Surrogate-model predictions

PrCd (111) (Pm$\bar{3}$m)/YScO$_{3}$ (110) (Pnma) interface; ML-r2SCAN+rVV10 (remark: this method failed a lab check: work of separation); work of separation: 1.7 J/m²
TiSi$_{2}$ (010) (Fddd)/Pd (111) (Fm$\bar{3}$m) interface; ML-r2SCAN+rVV10; work of separation: 4.5 J/m²
Co$_{2}$MnSi (111) (Fm$\bar{3}$m)/Ca$_{3}$GeO (110) (Imma) interface; ML-r2SCAN+rVV10 (remark: this method failed a lab check: work of separation); work of separation: 2.4 J/m²
LaZn (111) (Pm$\bar{3}$m)/YAlO$_{3}$ (110) (Pnma) interface; ML-r2SCAN+rVV10 (remark: this method failed a lab check: work of separation); work of separation: 1.6 J/m²
SrSnO$_{3}$ (001) (orthorhombic perovskite type)/RuAl (110) interface; ML-r2SCAN+rVV10 (remark: this method failed a lab check: a work of adhesion's change between two substrates); work of separation: 2.4 J/m²
ScPt$_{3}$ (100) (Pm$\bar{3}$m)/CuS$_{2}$ (100) (Pa$\bar{3}$) interface; ML-r2SCAN+rVV10; work of separation: 2.5 J/m²
Si-terminated Ti$_{3}$SiC$_{2}$ (0001) (312 MAX type)/Ce (001) interface; ML-r2SCAN+rVV10 (remark: this method has passed no lab check, and failed one on pairs that react); work of separation: 3.4 J/m²
Bi (01$\bar{1}$2) (R$\bar{3}$m)/GaP (110) (F$\bar{4}$3m) interface; ML-r2SCAN+rVV10 (remark: this method failed a lab check: work of separation); work of separation: 0.7 J/m²
CoPt (001) (P4/mmm)/Co$_{2}$MnAl (100) (Fm$\bar{3}$m) interface; ML-r2SCAN+rVV10; work of separation: 5 J/m²
Os (10$\bar{1}$1) (P6$_{3}$/mmc)/TiC (100) (Fm$\bar{3}$m) interface; ML-r2SCAN+rVV10; work of separation: 4.1 J/m²
P63/mcm Y5Ge3(0001) on Fd-3m ScNi2(111); ML-r2SCAN+rVV10; work of separation: 3.2 J/m²
ZrTe$_{3}$ (001) (P2$_{1}$/m)/MnIr (110) (P4/mmm) interface; ML-r2SCAN+rVV10; work of separation: 1.8 J/m²
P63/mmc Hf(0001) on I4/mcm Hf2Ge(112); ML-r2SCAN+rVV10; work of separation: 4.2 J/m²
TaTe$_{4}$ (110) (P4/mcc)/Ag$_{2}$SiO$_{3}$ (001) (P2$_{1}$2$_{1}$2$_{1}$) interface; ML-r2SCAN+rVV10 (remark: this method failed a lab check: work of separation); work of separation: 0.9 J/m²
Th (111) (Fm$\bar{3}$m)/WB$_{2}$ (0001) (P6$_{3}$/mmc) interface; ML-r2SCAN+rVV10; work of separation: 3.8 J/m²
ZrRh$_{3}$ (100) (Pm$\bar{3}$m)/TiAl (001) (P4/mmm) interface; ML-r2SCAN+rVV10; work of separation: 6.8 J/m²
Li (110) (Im$\bar{3}$m)/TiRu (111) (Pm$\bar{3}$m) interface; ML-r2SCAN+rVV10; work of separation: 2.6 J/m²
Pnma LaFeO3(100) on I-42m Ag2ZnSnS4(001); ML-r2SCAN+rVV10; work of separation: 0.7 J/m²
Pd$_{2}$Si (0001) (Fe2P type)/Ga (010) interface; ML-r2SCAN+rVV10 (remark: this method has passed no lab check, and failed one on pairs that react); work of separation: 2.5 J/m²
W (110) (Im$\bar{3}$m)/VIr$_{3}$ (110) (Pm$\bar{3}$m) interface; ML-r2SCAN+rVV10; work of separation: 5.8 J/m²
P63/mmc BaAgSb(0001) on P63mc BeO(11-20); ML-r2SCAN+rVV10; work of separation: 0.4 J/m²
Ni$_{3}$P (100) (I$\bar{4}$)/LaCuOS (001) (P4/nmm) interface; ML-r2SCAN+rVV10 (remark: this method failed a lab check: work of separation); work of separation: 2.2 J/m²
LaRu$_{2}$ (111) (Fd$\bar{3}$m)/Zr$_{2}$N$_{2}$S (0001) (P6$_{3}$/mmc) interface; ML-r2SCAN+rVV10 (remark: this method failed a lab check: work of separation); work of separation: 2 J/m²
Co$_{2}$FeSi (110) (Fm$\bar{3}$m)/RuO$_{2}$ (100) (P4$_{2}$/mnm) interface; ML-r2SCAN+rVV10; work of separation: 3.4 J/m²
TiAl$_{3}$ (112) (I4/mmm)/Cu$_{3}$Au (110) (Pm$\bar{3}$m) interface; ML-r2SCAN+rVV10; work of separation: 2.9 J/m²
Bi$_{2}$Ir$_{2}$O$_{7}$ (100) (Fd$\bar{3}$m)/TiS$_{3}$ (001) (P2$_{1}$/m) interface; ML-r2SCAN+rVV10 (remark: this method failed a lab check: work of separation); work of separation: 0.6 J/m²
Sr-terminated SrZrO$_{3}$ (101) (orthorhombic perovskite type)/CuZn (110) interface; ML-r2SCAN+rVV10 (remark: this method failed a lab check: a work of adhesion's change between two substrates); work of separation: 1.1 J/m²
Mg (10$\bar{1}$0) (P6$_{3}$/mmc)/ScNbO$_{4}$ (010) (P2/c) interface; ML-r2SCAN+rVV10 (remark: this method failed a lab check: work of separation); work of separation: 1 J/m²
CaTiO$_{3}$ (001) (orthorhombic perovskite type)/Ag (111) interface; ML-r2SCAN+rVV10 (remark: this method failed a lab check: a work of adhesion's change between two substrates); work of separation: 0.7 J/m²
CaF$_{2}$ (111) (Fm$\bar{3}$m)/Mg$_{2}$Si (111) (Fm$\bar{3}$m) interface; ML-r2SCAN+rVV10; work of separation: 0.5 J/m²
LaB$_{6}$ (111) (Pm$\bar{3}$m)/Ac (111) (Fm$\bar{3}$m) interface; ML-r2SCAN+rVV10; work of separation: 1.8 J/m²
Hf (0001) (P6$_{3}$/mmc)/W (110) (Im$\bar{3}$m) interface; ML-r2SCAN+rVV10; work of separation: 5 J/m²